Estimates for ideal, clean interfaces

formula & functional & remark & interfacial work of separation [J/m²] \\
\hline
B6As(0001) with a WB2(0001) overlayer & ML-estimated r²SCAN+rVV10 & this method failed a lab check: work of separation & 5.91 \\
Na2O(110) with a HoTl(100) overlayer & ML-estimated r²SCAN+rVV10 & this method failed a lab check: work of separation & 1.87 \\
SnSb2Te4(0001) with a Hf3Al3C5(0001) overlayer & ML-estimated r²SCAN+rVV10 & this method failed a lab check: work of separation & 1.48 \\
RuSb2(010) with a K2UO4(001) overlayer & ML-estimated r²SCAN+rVV10 & - & 0.33 \\